Surrogate-model predictions

formula; symmetry; system; functional; remark; result
4H-carborundum; -; bromine at the carbon position next to vanadium at the silicon position; surrogate HSE; shallow levels aren't counted; (0/1-) CTL above the VBM 2.86 eV
ZrSiO4; I41/amd; Mn on Zr's site next to interstitial O; ML-predicted HSE; shallow levels aren't counted; (2+/1+) CTL below the CBM 6.04 eV
β-trisilicon tetranitride; -; platinum hopping between interstitial positions, +2 charge state; ML-predicted r²SCAN; -; migration barrier 0.65 eV
monoclinic HfO2; P21/c; Y on Hf's site next to interstitial O; surrogate HSE; -; complex binding energy (positive means attraction) for Y_{Hf}^1- + O_{i}^1+ ⇌ (Y_{Hf}-O_{i})^0 0.64 eV
Si2N2O; Cmc21; Ru migration by the interstitial mechanism, orthorhombic, charge 0; ML-estimated HSE; -; migration barrier 0.71 eV
Sc2O3; Ia-3; B migration by the interstitial mechanism, bixbyite, charge +1; ML-estimated r²SCAN; -; migration barrier 1.74 eV
baddeleyite (zirconium(IV) oxide); -; carbon–sulfur complex (C_{O}–S_{O}); ML-predicted HSE; -; complex binding energy (positive means attraction) for neutral defects 1.53 eV
zinc monoxide; -; aluminum–selenium complex (Al_{Zn}–Se_{O}); ML-HSE; -; complex binding energy (positive means attraction) for Al_{Zn}^1+ + Se_{O}^0 ⇌ (Al_{Zn}-Se_{O})^1+ -0.19 eV